Surrogate-model predictions

1. boron nitride [F-43m], Nb dopant on a B site adjacent to a Ta dopant on a B site: ML-estimated HSE pair binding energy ((Nb_B–Ta_B)^2- formed from Nb_B^1- + Ta_B^1-, positive if bound) 2.23 eV
2. zinc-blende cadmium telluride [F-43m], As dopant on a Te site adjacent to a W dopant on a Cd site: ML-HSE pair binding energy ((As_Te–W_Cd)^1+ formed from As_Te^1- + W_Cd^2+, positive if bound) 0.94 eV
3. 2H-tungsten diselenide, Ga dopant on a W site adjacent to a P dopant on a W site: estimated HSE pair binding energy (Fermi level in the middle of the gap, positive if bound) 0.03 eV
4. beta-gallium oxide [C2/m], As dopant on a Ga site adjacent to a N interstitial: surrogate HSE pair binding energy ((As_Ga–N_i)^4+ formed from As_Ga^2+ + N_i^2+, positive if bound) -1.52 eV
5. α-quartz SiO2 [P3221], Re on Si's site next to a vacancy of O: surrogate HSE pair binding energy ((Re_Si–V_O)^0 formed from Re_Si^0 + V_O^0, positive if bound) 1.27 eV
6. monoclinic hafnium oxide [P2_1/c], Mo dopant on a Hf site adjacent to an O-site vacancy: surrogate HSE pair binding energy ((Mo_Hf–V_O)^0 formed from Mo_Hf^0 + V_O^0, positive if bound) 0.9 eV
7. silicon-I, vacancy adjacent to a Cr interstitial: ML-predicted HSE pair binding energy ((V_Si–Cr_i)^1+ formed from V_Si^0 + Cr_i^1+, positive if bound) 2 eV
8. monoclinic zirconia, Si dopant on a Zr site adjacent to a H interstitial: ML-HSE pair binding energy ((Si_Zr–H_i)^1+ formed from Si_Zr^0 + H_i^1+, positive if bound) 0.7 eV
9. rutile titanium dioxide, F dopant on an O site adjacent to a Cl interstitial: ML-predicted HSE pair binding energy ((F_O–Cl_i)^1+ formed from F_O^1+ + Cl_i^0, positive if bound) 0.1 eV
10. HZO [Pc], Mg dopant on a Hf site adjacent to interstitial O, an ordered alloy: ML-predicted HSE pair binding energy ((Mg_Hf–O_i)^2- formed from Mg_Hf^2- + O_i^0, positive if bound) 0.51 eV
11. α-alumina, Ca dopant on an Al site adjacent to a Li dopant on an Al site: ML-HSE pair binding energy ((Ca_Al–Li_Al)^0 formed from Ca_Al^0 + Li_Al^0, positive if bound) 1.48 eV
12. CuAu-type GaInAs2, Hf dopant on a Ga site adjacent to a Cl interstitial, an ordered alloy: estimated HSE pair binding energy ((Hf_Ga–Cl_i)^2+ formed from Hf_Ga^1+ + Cl_i^1+, positive if bound) 0.08 eV
13. 4H-silicon carbide [P6_3mc], O dopant on a Si site adjacent to a Na interstitial: estimated HSE pair binding energy ((O_Si–Na_i)^2+ formed from O_Si^1+ + Na_i^1+, positive if bound) 0.4 eV
14. bixbyite indium oxide [Ia-3], La dopant on an In site adjacent to a Ti dopant on an In site: ML-predicted HSE pair binding energy (neutral defects, positive if bound) 0.18 eV
15. IGZO [P2/m], Al dopant on a Ga site adjacent to a Nb dopant on an In site, an ordered alloy: ML-predicted HSE pair binding energy ((Al_Ga–Nb_In)^2+ formed from Al_Ga^0 + Nb_In^2+, positive if bound) 0.04 eV
16. wurtzite AlN [P63mc], Si on Al's site next to interstitial Be: surrogate HSE pair binding energy ((Si_Al–Be_i)^1+ formed from Si_Al^1+ + Be_i^0, positive if bound) 0.31 eV
17. wurtzite gallium nitride, I dopant on a N site adjacent to a S dopant on a N site: surrogate HSE pair binding energy (Fermi level at the valence band maximum, positive if bound) -0.75 eV
18. diamond (carbon), substitutional Be adjacent to substitutional Se: estimated HSE pair binding energy ((Be_C–Se_C)^1- formed from Be_C^2- + Se_C^1+, positive if bound) 3.53 eV
19. cubic yttrium oxide [Ia-3], Ga dopant on an Y site adjacent to a Nb dopant on an Y site: ML-estimated HSE pair binding energy ((Ga_Y–Nb_Y)^0 formed from Ga_Y^0 + Nb_Y^0, positive if bound) 0.33 eV
20. β-silicon nitride [P6_3/m], Ti dopant on a Si site adjacent to a Li interstitial: ML-HSE pair binding energy (Fermi level at the valence band maximum, positive if bound) 0.18 eV
21. hafnium silicate [I4_1/amd], Y dopant on a Hf site adjacent to a Zr dopant on a Hf site: ML-HSE pair binding energy ((Y_Hf–Zr_Hf)^2- formed from Y_Hf^1- + Zr_Hf^1-, positive if bound) -0.3 eV
22. argutite (germanium dioxide), C dopant on an O site adjacent to a Mg dopant on a Ge site: ML-estimated HSE pair binding energy ((C_O–Mg_Ge)^2+ formed from C_O^4+ + Mg_Ge^2-, positive if bound) 4.13 eV
23. rock-salt magnesium oxide, Al dopant on a Mg site adjacent to a Zn dopant on a Mg site: ML-predicted HSE pair binding energy (neutral defects, positive if bound) 0.72 eV
24. disilicon dinitride oxide [Cmc2_1], Al dopant on a Si site adjacent to an Y dopant on a Si site: surrogate HSE pair binding energy (neutral defects, positive if bound) 0.74 eV